Estimates, from a fitted model

For each compound: ML-estimated Debye temperature Θ_D [K]; ML-estimated formation enthalpy [eV/atom]
CaOSi$_3$ = 496, -1.07
Rb2Co6Ni3O13 = 360, -1.40
ZrInMo2 = 329, -0.18
As$_3$Pd = 283, -0.23
Hf$_{0.83}$V$_{0.17}$ = 195, -0.02
K$_3$ZnCuRe$_3$O$_{14}$ = 257, -1.83
La$_3$Pd$_5$Pt$_2$ = 219, -0.89
CsC0.85Bi0.15SO (Pnma) = 145, -1.18
Sr$_2$CuTe$_{0.61}$W$_{0.39}$O$_6$ = 398, -2.30
NdSi5MoH3SN8 = 531, -1.09
Tc$_7$V$_3$ = 383, -0.14
NdNiB = 298, -0.43
Sn0.78In0.22Te = 184, -0.31
F$_2$ = 157, -0.22
TmBi$_{12}$Ru$_4$ = 165, -0.11
TbAs$_2$Sb$_3$ = 230, -0.52
Rh$_{15}$Ir$_2$Se$_{15}$ = 270, -0.37
AlBrSe$_2$ = 161, -0.90
Ho$_6$CdFe$_3$S$_{13}$ = 273, -1.71
Pb$_{0.6}$Sn$_{0.5}$Se$_{0.5}$Te$_{0.4}$ = 170, -0.37
LaNb$_2$Zr = 183, 0.00
O0.25N0.75 = 206, 0.37
Ba$_{0.92}$Ni$_4$Sb$_{10.2}$Sn$_{1.8}$ = 253, -0.31
LuCoN$_2$ = 413, -1.00
NdZnIn4 = 217, -0.39
Cd6NiS2 = 196, -0.30
NbNiP = 465, -0.88
PdNi$_3$N = 343, -0.05
NbPt$_2$Bi$_2$ = 171, -0.37
Fe$_3$Ir$_4$Si$_4$ = 356, -0.50
Y$_5$Te$_2$Cd$_2$ = 235, -0.89
CuN13 (Fm-3c) = 219, 0.66